Approximate values from a learned model for known or invented materials:

At the ML-r²SCAN+rVV10 level, ZnGa₂Se₂S₂ (space group P4̄3m) (remark: without LO-TO splitting) shows a highest optical phonon frequency at Γ of 340 cm^-1.